ML-r²SCAN predicts that MgCN2 (I-42d) has an IR intensity of the most intense mode of 2506 km/mol. ML-r²SCAN+rVV10 gives SrAg2Bi3 (C2/m) an electronic density of states N(EF) with SO coupling of 0.380 per eV per atom.